Machine-learning estimates, not calculations

ML-r2SCAN+rVV10 predicts that an A15 W(110)/monoclinic TaSe3(001) stack has a work of separation of 2.8 J/m². ML-r2SCAN+rVV10 predicts that a Mn5Si3-type Ti5Si3(10-10)/H-phase Ti2AlN(0001) stack has a work of separation of 4.7 J/m².